ML-HSE06 + spin-orbit coupling gives the InₓGa₁₋ₓN (x = 0.0625)/AlₓGa₁₋ₓN (x = 0.125) interface on AlN(0001) (remark: this method failed a lab check) a barrier height for holes going from In₀.₀₆₂₅Ga₀.₉₃₇₅N to Al₀.₁₂₅Ga₀.₈₇₅N of 0.22 eV.
ML-HSE06 + spin-orbit coupling gives the InₓGa₁₋ₓP (x = 0.5)/InP interface on GaAs(001) (remark: this method failed a lab check) a barrier height for holes going from In₀.₅Ga₀.₅P to InP of -0.18 eV.
ML-HSE06 + spin-orbit coupling predicts that GaAs0.4375Sb0.5625/ZnS0.625Te0.375 on GaAs(110) (remark: this method failed a lab check) has a barrier height for holes going from GaAs₀.₄₃₇₅Sb₀.₅₆₂₅ to ZnS₀.₆₂₅Te₀.₃₇₅ of 1.27 eV.
ML-HSE06 + spin-orbit coupling gives the In₀.₂₅Al₀.₅Ga₀.₂₅N/In₀.₃₁₂₅Al₀.₁₈₇₅Ga₀.₅N interface on Cd₀.₂₅Zn₀.₇₅O(0001) (remark: this method failed a lab check) a barrier height for holes going from In₀.₂₅Al₀.₅Ga₀.₂₅N to In₀.₃₁₂₅Al₀.₁₈₇₅Ga₀.₅N of -0.19 eV.
ML-HSE06 + spin-orbit coupling predicts that the AlₓGa₁₋ₓSb (x = 0.9375)/AlAs₁₋ₓSbₓ (x = 0.625) interface on In₀.₆₈₇₅Ga₀.₃₁₂₅As(001) (remark: this method failed a lab check) has a barrier height for holes going from Al₀.₉₃₇₅Ga₀.₀₆₂₅Sb to AlAs₀.₃₇₅Sb₀.₆₂₅ of 0.36 eV.
ML-HSE06 + spin-orbit coupling predicts that the Ge₁₋ₓSnₓ (x = 0.125)/GaAs₁₋ₓPₓ (x = 0.0625) interface on Si₀.₅Ge₀.₅(001) (remark: this method failed a lab check) has a barrier height for holes going from Ge₀.₈₇₅Sn₀.₁₂₅ to GaAs₀.₉₃₇₅P₀.₀₆₂₅ of 0.89 eV.
ML-HSE06 + spin-orbit coupling predicts that the AlAs₁₋ₓPₓ (x = 0.25)/InₓAl₁₋ₓP (x = 0.25) interface on In₀.₃₇₅Al₀.₆₂₅As(001) (remark: this method failed a lab check) has a barrier height for holes going from AlAs₀.₇₅P₀.₂₅ to In₀.₂₅Al₀.₇₅P of 0.15 eV.
ML-HSE06 + spin-orbit coupling predicts that the In₀.₀₆₂₅Al₀.₂₅Ga₀.₆₈₇₅N/In₀.₁₂₅Al₀.₁₂₅Ga₀.₇₅N interface on GaN(0001) (remark: this method failed a lab check) has a barrier height for holes going from In₀.₀₆₂₅Al₀.₂₅Ga₀.₆₈₇₅N to In₀.₁₂₅Al₀.₁₂₅Ga₀.₇₅N of -0.18 eV.